Machine-learning estimates, not calculations

Calculations on the Se(N)-Oᵢ associate in GaN with ML-HSE yield an E_bind for p-type limit, EF = Ev (positive if bound) of -0.46 eV.

Calculations on the Al(In)-Se(O) associate in bixbyite In₂O₃ with surrogate HSE (remark: shallow levels aren't counted) yield a (2+/0) defect level above the top of the valence band of 1.52 eV.